1. CdBeSe₂ (P1̄, No. 2): ML-r2SCAN+rVV10 (remark: without LO-TO splitting) highest-frequency Γ mode without LO–TO splitting 556 cm^-1
2. ZnCdGe₃O₈ (C2/m, No. 12): ML-r2SCAN meta-GGA (remark: without LO-TO splitting) highest-frequency Γ mode without LO–TO splitting 769 cm^-1